Estimated by a model fitted to DFT

Task: estimate the surrogate r2SCAN+rVV10 result for Tl(0001) on ZrO2(110) (polar orthorhombic hafnia structure) (remark: this method failed a lab check: a work of adhesion's change between two substrates).
Answer: work of separation W_sep 0.64 J/m²

Q: What does surrogate r2SCAN+rVV10 give for tetragonal ZrO2(001) on K3AuO(100)?
A: The work of separation W_sep is 0.66 J/m².

Q: What does surrogate r2SCAN+rVV10 give for Pm-3m TmIn3(110) on I41md TaP(001)?
A: The work of separation W_sep is 3.36 J/m².

Q: What does surrogate r2SCAN+rVV10 give for YPt3(111) on TaO2(101)?
A: The work of separation W_sep is 2.95 J/m².

Q: What does surrogate r2SCAN+rVV10 give for a Sc(0001)/Ta-terminated ε-Fe2N-type Ta2N(10−11) stack (remark: this method has passed no lab check, and failed one on pairs that react)?
A: The work of separation W_sep is 3.99 J/m².

Q: What does surrogate r2SCAN+rVV10 give for Bi2MgO6(110) on SrCN2(01-12)?
A: The work of separation W_sep is 1.32 J/m².

Q: What does surrogate r2SCAN+rVV10 give for P21/c LaVO4(010) on I-42d MgGeAs2(110)?
A: The work of separation W_sep is 0.9 J/m².

Q: What does surrogate r2SCAN+rVV10 give for I4/mcm Ta5Si3(211) on Cmcm Zr3AlN(001)?
A: The work of separation W_sep is 3.52 J/m².

Q: What does surrogate r2SCAN+rVV10 give for Pm-3m TiRu(100) on I-42d AgGaSe2(101) (remark: this method failed a lab check: work of separation)?
A: The work of separation W_sep is 2.64 J/m².

Task: estimate the surrogate r2SCAN+rVV10 result for Pmmn RuB2(110) on Cmcm ZrSi2(010).
Answer: work of separation W_sep 3.54 J/m²

Q: What does surrogate r2SCAN+rVV10 give for Fe(110) on KLaO2(0001) (remark: this method failed a lab check: work of separation)?
A: The work of separation W_sep is 0.51 J/m².

Q: What does surrogate r2SCAN+rVV10 give for Im-3m Fe(110) on Fm-3m TaN(100)?
A: The work of separation W_sep is 3.19 J/m².

Task: estimate the surrogate r2SCAN+rVV10 result for P4/mmm TiAl(101) on P4/mmm NbRu(101).
Answer: work of separation W_sep 4.22 J/m²

Q: What does surrogate r2SCAN+rVV10 give for a CuPd(110)/Ti-terminated 211 MAX-type Ti2SC(0001) stack (remark: this method has passed no lab check, and failed one on pairs that react)?
A: The work of separation W_sep is 4.65 J/m².

Q: What does surrogate r2SCAN+rVV10 give for ZrB2(10-11) on PdCoO2(0001)?
A: The work of separation W_sep is 4.78 J/m².

Task: estimate the surrogate r2SCAN+rVV10 result for HfSi(210) on CaMg2As2(0001) (remark: this method failed a lab check: work of separation).
Answer: work of separation W_sep 1.1 J/m²

Task: estimate the surrogate r2SCAN+rVV10 result for a Pd(111)/orthorhombic perovskite-type CaTiO3(100) stack (remark: this method failed a lab check: a work of adhesion's change between two substrates).
Answer: work of separation W_sep 1.08 J/m²

Task: estimate the surrogate r2SCAN+rVV10 result for Fm-3m ZrN(100) on I41/amd Sn(110).
Answer: work of separation W_sep 1.41 J/m²

Q: What does surrogate r2SCAN+rVV10 give for Ir2Si(100) on Y4C5(100)?
A: The work of separation W_sep is 3.03 J/m².

Q: What does surrogate r2SCAN+rVV10 give for Au(110) on V5Si3(110)?
A: The work of separation W_sep is 3.54 J/m².

Q: What does surrogate r2SCAN+rVV10 give for Pm-3n W(100) on P-4m2 InGaP2(001) [zincblende (100)] (remark: this method failed a lab check: work of separation)?
A: The work of separation W_sep is 3.41 J/m².

Q: What does surrogate r2SCAN+rVV10 give for Si(110) on GaF3(01-12)?
A: The work of separation W_sep is 1.28 J/m².

Q: What does surrogate r2SCAN+rVV10 give for YOF(0001) on Ca4As2O(001)?
A: The work of separation W_sep is 0.47 J/m².

Q: What does surrogate r2SCAN+rVV10 give for Co2AlSi2(11-20) on CoSi2(110)?
A: The work of separation W_sep is 3.58 J/m².

Task: estimate the surrogate r2SCAN+rVV10 result for a Ta(110)/MnP-type PtSi(111) stack (remark: this method has passed no lab check, and failed one on pairs that react).
Answer: work of separation W_sep 4 J/m²

Q: What does surrogate r2SCAN+rVV10 give for BaMg2Sb2(0001) on LiAlGe(110)?
A: The work of separation W_sep is 0.89 J/m².

Q: What does surrogate r2SCAN+rVV10 give for Cr5B3(001) on LiF(100) (remark: this method failed a lab check: work of separation)?
A: The work of separation W_sep is 1.2 J/m².

Task: estimate the surrogate r2SCAN+rVV10 result for RuAl2(001) on BaCl2(001).
Answer: work of separation W_sep 0.57 J/m²

Q: What does surrogate r2SCAN+rVV10 give for V(110) on AgGaS2(110) (remark: this method failed a lab check: work of separation)?
A: The work of separation W_sep is 3.03 J/m².

Task: estimate the surrogate r2SCAN+rVV10 result for Fddd TiSi2(111) on Fm-3m RbCl(110) (remark: this method failed a lab check: work of separation).
Answer: work of separation W_sep 0.3 J/m²

Task: estimate the surrogate r2SCAN+rVV10 result for Cu2ZnGeS4(110) on Ar(111).
Answer: work of separation W_sep 0.13 J/m²

Task: estimate the surrogate r2SCAN+rVV10 result for P-3m1 ZrTe2(0001) on I4/mcm Hf2Ge(112).
Answer: work of separation W_sep 1.53 J/m²